ML-HSE gives Fr₂Ca₂In₄Te₅O₄ [P2₁/c] an electronic zero-frequency reflectivity R(0) of 0.154.
ML-r²SCAN predicts that Ba₅Hf₃Ti₃Si₃B₄ [I4̄3m] has a reflectance (λ = 633 nm) of 43.5 %.